ML-r²SCAN+rVV10 predicts that a (111) slab of MgZnS2 (I-42d) (from the bulk band edges) has a valence band maximum below the vacuum level of 6.61 eV.
ML-HSE06 gives a (10-10) slab of U2PtSr6O12Cl2 (P-3m1) (from the bulk band edges) a valence band maximum below the vacuum level of 4.87 eV.
ML-r2SCAN gives a (10-14) slab of MgGeO3 (R-3) (from the bulk band edges) a valence band maximum below the vacuum level of 8.35 eV.
ML-r2SCAN gives a (101) slab of InNa3S3 (C2/c) (from the bulk band edges) a valence band maximum below the vacuum level of 5.06 eV.